{"compound": "Be in the Ir matrix (T = 550 K)", "method": "ML-DFT (r2SCAN)", "grain boundary segregation free energy [eV]": -0.7}
{"compound": "Tl7Zn12Rh6Au6", "space_group": "Cmmm", "method": "ML-DFT (r2SCAN)", "shear modulus [GPa]": 25}
{"compound": "cubic GaSb(110) with a cubic TiN(100) overlayer", "method": "ML-r2SCAN+rVV10 with HSE06 band edges", "remark": "this method failed a lab check", "Schottky barrier height for electrons [eV]": 0.7}
{"compound": "rhombohedral NbLaCa2O6", "space_group": "R3, no. 146", "system": "W-on-Nb substitution (W_Nb)", "method": "ML-r2SCAN with HSE06 band edges", "remark": "further charges may be stable", "transition level ε(+/0) measured from the VBM [eV]": 4.0}
{"compound": "tetragonal Al3AgP2Se2", "space_group": "P-4m2, no. 115", "method": "ML-HSE06+D3", "estimated bandgap [eV]": 2.2}
{"compound": "AgLiS", "space_group": "P4/nmm", "method": "ML-r2SCAN+rVV10", "shear modulus [GPa]": 22}
{"compound": "amorphous Si91Mg9 oxynitride with 12% N", "method": "an ML model of a learned potential", "density [g/cc]": 2.4}
{"compound": "triclinic C20H11N3", "space_group": "P-1, no. 2", "method": "ML-r2SCAN+rVV10", "incompressibility [GPa]": 14}
{"compound": "AgFeO3", "space_group": "Pnma", "system": "neutral O vacancy, O-rich", "method": "ML-DFT (r2SCAN)", "defect formation enthalpy ΔHf [eV]": 0.9}
{"compound": "AlAs1−xSbx (x = 0.4375)–AlxGa1−xSb (x = 0.375) heterointerface grown on GaSb(110)", "method": "ML-HSE06 + SOC", "remark": "this method failed a lab check", "conduction-band edge of Al0.375Ga0.625Sb above that of AlAs0.5625Sb0.4375 [eV]": 0.2}
{"compound": "Sr2IrIn6", "space_group": "P-3m1", "method": "ML-DFT (r2SCAN)", "free-carrier plasma frequency [eV]": 3.9}
{"compound": "rhombohedral LaP26MnSe18S3", "space_group": "R3, no. 146", "system": "(0001) surface", "method": "an ML model of the study of adsorption in HSE06+D4 (starting from r2SCAN's structures)", "ΔE_ads(CO) at the HSE06-D4 level [eV]": -0.2}
{"compound": "a-Zn-Ti-O (cation ratio Zn:Ti = 50:50)", "method": "ML-r2SCAN+rVV10", "remark": "a learned potential made the glass", "density [g/cc]": 4.7}
{"compound": "Co(0001) on Ni2Si(210) (Co2Si structure)", "method": "ML-r2SCAN+rVV10", "remark": "this method failed a lab check", "work of separation (WoS) [J m-2]": 4.1}
{"compound": "a-Lu-Bi-Ti-O (cation ratio Lu:Bi:Ti = 62:28:10)", "method": "ML-r2SCAN+rVV10", "remark": "a learned potential made the glass", "density [g/cc]": 8.7}
{"compound": "monoclinic ZnHgCaP2", "space_group": "P2/m, no. 10", "method": "ML-DFT (r2SCAN)", "estimated bandgap [eV]": 0.8}
{"compound": "monolayer Bi2Te3 on RuO2(110)", "method": "ML-r2SCAN+rVV10 with HSE06 band edges", "remark": "this method failed a lab check", "Schottky barrier height for electrons [eV]": -0.1}
{"compound": "stack of two CaCl2(H2O)2 monolayers", "method": "ML-r2SCAN+rVV10", "remark": "this method failed a lab check", "interlayer separation energy [J m-2]": 0.41}
{"compound": "monoclinic Al4P6S18", "space_group": "C2, no. 5", "system": "Br-on-S substitution (Br_S)", "method": "ML-hybrid DFT (HSE06)", "remark": "further charges may be stable", "transition level ε(+/0) measured from the VBM [eV]": 2.0}
{"compound": "cubic Ru9Co9Al2Zr2MgCa", "space_group": "P-43m, no. 215", "method": "ML-DFT (r2SCAN)", "shear modulus [GPa]": 71}
{"compound": "C2 Ni5Ge3(001) on F-43m GaAs(111)B", "method": "ML-r2SCAN+rVV10", "remark": "this method failed a lab check", "work of interfacial separation [J m-2]": 2.3}
{"compound": "BaCd(CO3)2", "space_group": "R-3", "method": "ML-DFT (r2SCAN)", "αV/3 at room temperature [×10⁻⁶ K⁻¹]": 10}
{"compound": "cubic Mo2Sc", "space_group": "Pa-3, no. 205", "system": "Sc and Mo on each other's sites, charge: 0", "method": "ML-DFT (r2SCAN)", "swap energy ΔE_swap for two nearby atoms [eV]": 1.3}
{"compound": "monolayer PtTe2 contacted by ZrN(100)", "method": "ML-r2SCAN+rVV10", "unrelaxed separation energy per unit area [J m-2]": 1.4}